SmCsS₂ (space group P6₃/mmc) / ML-r2SCAN / m*_pol (electron) 0.77 m0